Estimated by a model fitted to DFT

At the ML-predicted r2SCAN+rVV10 level, R-3m Bi(01-12) on R-3m B(10-11) (remark: this method failed a lab check: work of separation) shows a work of interfacial separation of 1.8 J/m^2. According to ML-predicted r2SCAN+rVV10, Fm-3m ThSe(100) on Pm-3m ZrIr3(100) has a work of interfacial separation of 3.63 J/m^2. According to ML-predicted r2SCAN+rVV10, an orthorhombic CrB(010)/tetragonal Ti₂N(110) stack has a work of interfacial separation of 5.43 J/m^2. According to ML-predicted r2SCAN+rVV10, a hexagonal Ru(0001)/hexagonal Hf₅Al₃N(0001) stack has a work of interfacial separation of 4.73 J/m^2.